Calculated results with some random noise added

At the approximate DFT-HSE06 level, the Sc-N pair (Sc_Hf–N_O) in HfO2 (#29) shows a complex binding energy (energy released on pairing) for N_O^+1 + Sc_Hf^-1 -> (N_O–Sc_Hf)^0 of 0.28 eV.